Estimates for ideal, clean interfaces

surrogate r2SCAN+rVV10 run on VB(010)/MnAs(10-11) interface finished: interface separation energy = 3.51 J/m²
surrogate r2SCAN+rVV10 run on TbHg(111)/Ti₃O(10-10) interface finished: interface separation energy = 3.05 J/m²
surrogate r2SCAN+rVV10 run on Pm-3n V3Sn(110) on Cmcm Sr2Ta2O7(010) (remark: this method failed a lab check: work of separation) finished: interface separation energy = 2.13 J/m²
surrogate r2SCAN+rVV10 run on WSi₂(110)/HfGeTe₄(010) interface (remark: this method failed a lab check: work of separation) finished: interface separation energy = 0.81 J/m²
surrogate r2SCAN+rVV10 run on TaP(101)/Mo₃B₂(201) interface finished: interface separation energy = 3.98 J/m²
surrogate r2SCAN+rVV10 run on Pm-3m YbIn(111) on Pm-3m HoTl(110) finished: interface separation energy = 1.88 J/m²
surrogate r2SCAN+rVV10 run on Fm-3m ScSe(100) on Pm-3m ScF3(110) (remark: this method failed a lab check: work of separation) finished: interface separation energy = 0.76 J/m²
surrogate r2SCAN+rVV10 run on trigonal GeO₂(10-11)/InSbS₃(001) interface finished: interface separation energy = 0.76 J/m²
surrogate r2SCAN+rVV10 run on P63/mcm Y5Si3(10-10) on R-3m MoB2(10-11) finished: interface separation energy = 4.02 J/m²
surrogate r2SCAN+rVV10 run on TbHg(100)/NiAs(10-10) interface finished: interface separation energy = 3.16 J/m²
surrogate r2SCAN+rVV10 run on Pd₄Se(001)/Ba₂ZnN₂(001) interface (remark: this method failed a lab check: work of separation) finished: interface separation energy = 1.79 J/m²
surrogate r2SCAN+rVV10 run on FeSn(0001)/YPt₂(111) interface finished: interface separation energy = 3.54 J/m²
surrogate r2SCAN+rVV10 run on SrNbO₃(010)/RuO₂(101) interface finished: interface separation energy = 2.99 J/m²
surrogate r2SCAN+rVV10 run on Nb(110) on top of BaF₂(111) (remark: this method failed a lab check: a work of adhesion's change between two substrates) finished: work of interfacial separation per unit area = 0.71 J/m²
surrogate r2SCAN+rVV10 run on Au(111)/NiPS₃(001) interface (remark: this method failed a lab check: work of separation) finished: interface separation energy = 0.53 J/m²
surrogate r2SCAN+rVV10 run on CuAu₃(100)/Sr₂NI(0001) interface (remark: this method failed a lab check: work of separation) finished: interface separation energy = 0.8 J/m²
surrogate r2SCAN+rVV10 run on YZn(100)/SrCl₂(110) interface (remark: this method failed a lab check: work of separation) finished: interface separation energy = 0.7 J/m²
surrogate r2SCAN+rVV10 run on Nb₂AlC(0001)/ZrN(100) interface finished: interface separation energy = 2.68 J/m²
surrogate r2SCAN+rVV10 run on MnPt(110)/Cu₃NbS₄(110) interface (remark: this method failed a lab check: work of separation) finished: interface separation energy = 1.46 J/m²
surrogate r2SCAN+rVV10 run on NdB₆(111)/MoSe₂(0001) interface (remark: this method failed a lab check: work of separation) finished: interface separation energy = 0.47 J/m²
surrogate r2SCAN+rVV10 run on ThRh₃(111)/SiO₂(101) [P4₁2₁2] interface (remark: this method failed a lab check: work of separation) finished: interface separation energy = 2.62 J/m²
surrogate r2SCAN+rVV10 run on Cu₂HgGeS₄(001)/KI(100) interface finished: interface separation energy = 0.3 J/m²
surrogate r2SCAN+rVV10 run on ZnWO₄(010)/MgO(100) interface finished: interface separation energy = 0.58 J/m²
surrogate r2SCAN+rVV10 run on MgAg(110)/Ti₃Ge(110) interface finished: interface separation energy = 2.1 J/m²